## Os3Ce2Si in R-3m, #166
ML-r2SCAN results
volume: 17.7 Å³ per atom

## Pt2YGe in Cmcm, #63
ML-r2SCAN results
sunlight absorbed by an opaque piece: 49.7 %

## Ni2CoTi3(PO4)6 in P1
ML-r²SCAN+U results
electron density of states mass: 16.5 m_e

## Y4CN3(2 2 1) surface in Pm-3m, #221
ML-r2SCAN results
tensile surface stress averaged over directions: 1.11 N/m